{"formula": "amorphous Ga oxynitride with 35% N", "xc": "ML-DFT (r2SCAN)", "remark": "a learned potential made the glass", "formation energy per atom [eV atom⁻¹]": -1.66}